Machine-learning estimates for materials that may not exist (not simulated directly).

[ML-r2SCAN] tetragonal Sb6Fe2SnS8 in P-4m2, tetragonal, evaluated at temperature T = 300 K: four phonon percent of heat carrying phonons scattering = 12.1
[ML-r2SCAN] orthorhombic CsAuTe in Pmma, orthorhombic, evaluated at temperature T = 300 K: four phonon percent of heat carrying phonons scattering = 22.1
[ML-r2SCAN] monoclinic Ca3GdAgW2O14 in Cc, monoclinic, evaluated at temperature T = 300 K: four phonon percent of heat carrying phonons scattering = 11.2
[ML-r2SCAN] tetragonal Ba4CaF10 in I4/m, tetragonal, evaluated at temperature T = 300 K: four phonon percent of heat carrying phonons scattering = 7.8
[ML-r2SCAN] rhombohedral Ba4Ir3MoO12 in R-3m, rhombohedral, evaluated at temperature T = 300 K: four phonon percent of heat carrying phonons scattering = 8.2
[ML-r2SCAN] monoclinic Sr3P3N7 in P2/c, monoclinic, evaluated at temperature T = 300 K: four phonon percent of heat carrying phonons scattering = 6.5
[ML-r2SCAN] orthorhombic perovskite SmScO3, evaluated at temperature T = 300 K: four phonon percent of heat carrying phonons scattering = 10.3
[ML-r2SCAN] cubic CuGaCr4Se8 in F-43m, cubic, evaluated at temperature T = 300 K: four phonon percent of heat carrying phonons scattering = 5.35